Learned estimates of DFT results for real and hypothetical materials

a fcc Cu(100) contact on cubic AlAs(100) was studied in ML-r²SCAN+rVV10 with HSE06 band edges (remark: this method failed a lab check), where its n-type Schottky barrier height equals 1.14 eV.
Within ML-r²SCAN+rVV10, amorphous Zn$_{0.54}$Ga$_{0.28}$In$_{0.18}$O$_{1.23}$ (remark: a learned potential made the glass) is found to have a Young modulus of 98 GPa.
Ra$_{3}$SrTe [Pm-3m] was studied in ML-r2SCAN meta-GGA, where its E$_{form}$ equals -0.68 eV/atom.
a-HfSiO$_{4}$ with a BiOs overlayer was studied in ML-r2SCAN meta-GGA (remark: a learned potential made the glass), where its unrelaxed W$_{sep}$ equals 0.12 J/m².
the TiS$_{2}$–1L ZrS$_{2}$ interface was studied in ML-r²SCAN+rVV10, where its unrelaxed work of adhesion equals 0.25 J/m².
Neutral $\mathrm{Vac_{Te}}$ in CsYBeTe$_{3}$ [Cmcm] (Te-rich) was studied in ML-r²SCAN+rVV10, where its formation energy equals 3.64 eV.
Fe2Mo3O8 [Cmc21] was studied in ML-PBEsol+U, where its total (electronic + ionic) dielectric constant equals 16.1.
amorphous Al$_{2}$O$_{3}$/Y$_{2}$O$_{3}$-doped SiO$_{2}$ (6.1 mol% Al$_{2}$O$_{3}$ and 5 mol% Y$_{2}$O$_{3}$) was studied in ML-HSE06 hybrid DFT (remark: a learned potential made the glass), where its predicted gap with tail states equals 6.03 eV.
Cu3In3Ga10O [R3m] was studied in ML-r2SCAN meta-GGA, where its predicted band gap E$_{g}$ equals 0.00 eV.
monolayer InSe on Ti(0001) was studied in ML-r²SCAN+rVV10 with HSE06 band edges (remark: this method failed a lab check), where its n-type Schottky barrier height equals 0.99 eV.
InGa2P3 [Cc] (at 300 K) was studied in ML-r2SCAN meta-GGA, where its κ$_{lat}$ without phonon-isotope scattering equals 41 W/m·K.
Within ML-r²SCAN+rVV10 with HSE06 band edges, $\mathrm{As_{Si}}$ in SiAs$_{4}$Se$_{8}$ [F-43m] (in the growth that favours it most) (remark: further charges may be stable) is found to have an E$_{form}$ (E$_{F}$ at midgap) of 0.29 eV.